{"compound": "RbTmO2", "space_group": "No. 166", "system": "Tm on the Rb site, under the most favorable growth conditions for the defect", "method": "ML-r2SCAN with HSE06 band edges", "remark": "further charges may be stable", "defect formation energy E^f for a mid-gap Fermi level [eV]": 1.57}
{"compound": "loellingite iron diarsenide", "system": "Si substituting for As, under the most favorable growth conditions for the defect", "method": "ML-r2SCAN with HSE06 band edges", "remark": "further charges may be stable", "defect formation energy E^f for a mid-gap Fermi level [eV]": 0.86}